Surrogate-model predictions

2H-WS2, Zn–Ta defect pair (Zn_W–Ta_W) by ML-estimated HSE06 (remark: shallow levels aren't counted) -> acceptor level (−1/0) above E_v 0.1 eV
TiN, Ti-vacancy-assisted migration of Ti-site Hf by estimated r²SCAN -> migration barrier 4.55 eV
rutile SnO2 (space group No. 136), complex formed by a Re-for-Sn substitution and Ni at an interstitial site by ML-predicted HSE06 (remark: shallow levels aren't counted) -> double donor level (+1/+2) below E_c 0.66 eV
diamond (C), H–Ru defect pair (H_i–Ru_C) by ML-HSE06 (remark: shallow levels aren't counted) -> double donor level (+1/+2) above E_v 0.07 eV
HfZrO4 (space group Pc), Sb on Zr's site next to interstitial K, an ordered alloy by ML-HSE06 (remark: shallow levels aren't counted) -> acceptor level (−1/0) above E_v 5.14 eV
Si2N2O (space group Cmc21), S on O's site next to interstitial C by ML-estimated HSE06 -> binding energy E_b (positive = bound) for S_O[0] + C_i[+2] → (S_O-C_i)[+2] 0.84 eV
4H-SiC, O–Cl defect pair (O_C–Cl_C) by ML-HSE06 (remark: shallow levels aren't counted) -> acceptor level (−1/0) above E_v 2.83 eV
AlN, interstitial Sb (Sb_i) diffusion, +1 charge state by ML-HSE06 -> migration barrier 1.5 eV